{"formula": "Mo5O2", "sg": "C2/c", "case": "(510) surface", "xc": "ML-RPBE", "adsorption energy of N by RPBE [eV]": -1.60}
{"formula": "D03 LaMg₃(100) on top of stannite silver zinc tin sulfide (001)", "xc": "ML-r2SCAN+rVV10", "remark": "this method failed a lab check", "work of separation [J/m²]": 2.41}
{"formula": "junction between SrₓPb₁₋ₓTiO₃ (x = 0.5) and lanthanum scandate, pseudomorphic on SrHf₀.₅Sn₀.₅O₃(001)", "xc": "an ML model of a dielectric-dependent hybrid + spin-orbit coupling", "remark": "this method failed a lab check", "electron barrier from the first layer into the second [eV]": 2.63}
{"formula": "BaRaSiTe4", "sg": "P21", "xc": "ML-r²SCAN", "shear modulus [GPa]": 10.2}